Surrogate-model predictions

| crystal | symmetry | system | functional | remark | result |
|---|---|---|---|---|---|
| cubic Y2O3 | Ia-3 | F on O's site next to Ga on Y's site | surrogate HSE06 | - | pair binding energy (energy released on pairing) for (F_O–Ga_Y) (q = -2) formed from F_O (q = 0) + Ga_Y (q = -2) 0.65 eV |
| β-Ga2O3 | - | interstitial Ga paired with interstitial Ga | surrogate HSE06 | - | pair binding energy (energy released on pairing) for (Ga_i–Ga_i) (q = 0) formed from Ga_i (q = +1) + Ga_i (q = +1) + 2 e⁻ 0.69 eV |
| monoclinic HfO2 | - | diffusion of O-site P via O vacancies, q = +3 | ML-predicted HSE06 | - | migration barrier 2.42 eV |
| HfZrO4 | Pc | substitutional As on the Hf site paired with substitutional Ta on the Hf site, ordered alloy | ML-estimated HSE06 | - | pair binding energy (energy released on pairing) for neutral pair from neutral constituents 1.85 eV |
| anatase (TiO2) | - | substitutional Al on the Ti site paired with substitutional Si on the Ti site | surrogate HSE06 | - | pair binding energy (energy released on pairing) for Fermi level at the conduction band minimum 0.19 eV |
| GaN | - | Cr at an interstitial site paired with H at an interstitial site | ML-estimated HSE06 | - | pair binding energy (energy released on pairing) for (Cr_i–H_i) (q = +2) formed from Cr_i (q = +1) + H_i (q = +1) 0.1 eV |
| AlN | - | substitutional As on the N site paired with substitutional B on the Al site | surrogate HSE06 | shallow levels aren't counted | (+3/+2) level relative to the valence band maximum 0.61 eV |
| h-BN | - | substitutional F on the N site paired with substitutional Na on the B site | estimated HSE06 | - | pair binding energy (energy released on pairing) for (F_N–Na_B) (q = -1) formed from F_N (q = +1) + Na_B (q = -2) 5.12 eV |
| low quartz (SiO2) | - | substitutional Li on the Si site paired with substitutional Nb on the Si site | surrogate HSE06 | shallow levels aren't counted | (+1/0) level relative to the valence band maximum 1.11 eV |
| LaAlO3 | R-3c | Br migration by the interstitial mechanism, rhombohedral, charge +3 | estimated HSE06 | - | migration barrier 2.07 eV |
| 3C-SiC | - | diffusion of C-site Sn via C vacancies, q = -2 | ML-predicted r2SCAN | - | migration barrier 5.62 eV |
| Si | - | substitutional Ge dopant paired with a substitutional P dopant | ML-HSE06 | - | pair binding energy (energy released on pairing) for Fermi level at the valence band maximum -0.01 eV |
| ZnO | - | substitutional Y on the Zn site paired with a Zn vacancy | ML-predicted HSE06 | - | pair binding energy (energy released on pairing) for Fermi level at the valence band maximum 0.2 eV |
| MgO | Fm-3m | F on O's site next to interstitial Co | ML-HSE06 | shallow levels aren't counted | (+4/+3) level relative to the valence band maximum 0.5 eV |
| InGaZnO4 | P2/m | substitutional Fe on the Ga site paired with substitutional Si on the Ga site, ordered alloy | ML-estimated HSE06 | - | pair binding energy (energy released on pairing) for (Fe_Ga–Si_Ga) (q = 0) formed from Fe_Ga (q = -1) + Si_Ga (q = +1) 0.54 eV |
| cassiterite (SnO2) | - | substitutional Si on the Sn site paired with Na at an interstitial site | ML-HSE06 | shallow levels aren't counted | (+2/+1) level relative to the valence band maximum 0.15 eV |
| ZrSiO4 | I41/amd | Sc migration by the interstitial mechanism, zircon-type, charge +1 | ML-r2SCAN | - | migration barrier 0.27 eV |
| β-Si3N4 | P63/m | substitutional Be on the Si site paired with substitutional Ca on the Si site | ML-HSE06 | shallow levels aren't counted | (-2/-3) level's depth below the conduction band minimum 3.29 eV |
| CuAu-I ordered InGaAs2 | - | substitutional Y on the In site paired with Co at an interstitial site, ordered alloy | ML-estimated HSE06 | shallow levels aren't counted | (+2/+1) level relative to the valence band maximum 0.04 eV |
| rutile GeO2 | - | substitutional Ca on the Ge site paired with F at an interstitial site | estimated HSE06 | shallow levels aren't counted | (-1/-2) level relative to the valence band maximum 1.64 eV |
| 2H-WSe2 | P63/mmc | Se vacancy paired with Cr at an interstitial site | surrogate HSE06 | - | pair binding energy (energy released on pairing) for (V_Se–Cr_i) (q = 0) formed from V_Se (q = -1) + Cr_i (q = +1) 2.08 eV |
| GaAs | - | As vacancy paired with Li at an interstitial site | ML-estimated HSE06 | - | pair binding energy (energy released on pairing) for (V_As–Li_i) (q = +2) formed from V_As (q = +1) + Li_i (q = +1) 0.24 eV |
| θ-Al2O3 | C2/m | Zn on Al's site next to interstitial Mn | ML-predicted HSE06 | - | pair binding energy (energy released on pairing) for Fermi level at the conduction band minimum 0.17 eV |
| AlAs | - | substitutional Ta on the Al site paired with an Al vacancy | ML-predicted HSE06 | shallow levels aren't counted | (+1/0) level relative to the valence band maximum 0.58 eV |